According to ML-r²SCAN, the (111) Ca1 Te3 surface (space group Pm-3m, #221) has a work function of 4.58 eV.
According to ML-r²SCAN, the (010) As1 Na6 O6 Sb1 surface (space group Fmm2, #42) has a surface energy of 0.50 J/m².
At the ML-HSE06 on a learned potential's paths level, S diffusing interstitially in As1 S2 (space group C2/m, #12) (path: the easiest) shows a migration barrier of 0.47 eV.
At the ML-r2SCAN on a learned potential's paths level, Al diffusing interstitially in Al1 As1 (space group F-43m, #216) (ion charge: 3, path: the easiest) shows a migration barrier of 1.19 eV.
According to ML-r²SCAN, a-TaSiO<sub>x</sub>N<sub>y</sub> (Ta:Si = 54:46, O:N = 69:31) (remark: a learned potential made the glass) has a formation energy of -2.24 eV/atom.
At the ML-r²SCAN level, a neutral Zn vacancy in Ni5PtZn2 (space group I4/mmm) (Zn-rich) shows a defect formation energy of 2.07 eV.
At the ML-HSE06 level, Co1 O6 Ru1 Sb1 (space group P4<sub>2</sub>nm, #102) shows a predicted band gap of 1.95 eV.
At the ML-r2SCAN with hybrid band edges level, GaN covered by Y<sub>0.5</sub>Ge<sub>0.5</sub>O<sub>1.5</sub>La<sub>0.17</sub> (remark: a learned potential made the glass; this method failed a lab check) shows an electron barrier of 1.35 eV.
At the ML-r²SCAN level, Ca9 Cu3 Hf4 Nb8 (space group Im-3m, #229) shows a shear modulus of 22.7 GPa.
At the ML-RPBE level, the (110) Ag3 Ca1 Ni2 surface (space group Cmcm, #63) shows an adsorption energy of H by RPBE of -0.40 eV.
According to ML-r²SCAN, O8 Sr1 V2 Zr1 (space group Fdd2, #43) (remark: without LO-TO splitting) has a top optical phonon of 962 cm⁻¹.
According to ML-r2SCAN+rVV10 with HSE06 band edges, 1L MoSi<sub>2</sub>N<sub>4</sub>/Mo (100) (remark: this method failed a lab check) has an electron barrier of -0.05 eV.
At the ML-r²SCAN level, Co4 Ga3 Mn1 Pd2 Ru8 (space group P3<sub>1</sub>21, #152) shows a bulk modulus of 224 GPa.
According to ML-r2SCAN+rVV10, Br13 K11 Rb3 (space group P6<sub>3</sub>/m, #176) has an energy of formation of -1.93 eV per atom.
According to ML-r2SCAN+rVV10 with HSE06 band edges, Ca<sub>2</sub>Sn (100)/Ba<sub>3</sub>P<sub>2</sub>O<sub>8</sub> (0001) has a valence offset (film less substrate) of 5.51 eV.
At the ML-r²SCAN level, the (0001) surface of BaCo2 (space group P63/mmc) shows a work function of 2.21 eV.
According to ML-HSE06, Mg1 Ni1 O2 (space group P4/m, #83) has a static permittivity of 10.3.
At the ML-r²SCAN level, Fe2 Li3 N4 Na3 (space group Ibam, #72) (absolute temperature 300 K) shows an isotopically pure lattice thermal conductivity of 4.5 W/(m K).
According to ML-r²SCAN, Mg5 Ru4 Zr3 (space group P4/mmm, #123) has a plasma frequency of 3.30 eV.
According to ML-r2SCAN with HSE06's shift, amorphous Si19P20Se47Te14 (remark: a learned potential made the glass; this method failed a lab check) has a predicted Tauc gap of 1.52 eV.
At the ML-r2SCAN with HSE06 band edges level, a HfGa<sub>2</sub>/Ge (110) stack (remark: this method failed a lab check) shows an electron barrier of 0.44 eV.
According to ML-DD-RSH-CAM with spin-orbit coupling, Al31 Mn1 O48 (space group P1, #1) has a predicted band gap of 5.00 eV.
According to ML-r2SCAN+U, Ac1 O2 Se1 Y1 (space group P4mm, #99) has a bulk modulus of 80 GPa.
According to ML-r2SCAN with HSE06 band edges, La<sub>Rb</sub> in P1 Rb2 Sb1 Sn2 (space group P3m1, #156) (remark: further charges may be stable) has a transition level above valence band (0/-1) of 0.90 eV.